Properties predicted by machine learning for real and hypothetical materials (not calculations):

1. Pt(001)/CaZrO3(001) (orthorhombic perovskite type) stack: ML-r2SCAN+rVV10 with HSE06 band edges electron barrier 2.63 eV
2. Y3SbO3 (C2/m), (100) surface, from the bulk band edges: ML-r²SCAN ionization potential 2.44 eV
3. Ca0.5Pb0.5SnO3/LaAl0.75Sc0.25O3 (substrate: LaAlO3(001)): an ML model of a dielectric-dependent hybrid with spin–orbit coupling (remark: this method failed a lab check) electron barrier from the first layer into the second 1.47 eV
4. TiN(100) (Fm-3m) on a PoO2(110) (Fm-3m) substrate: ML-r2SCAN+rVV10 with HSE06 band edges (remark: this method failed a lab check) electron barrier -0.20 eV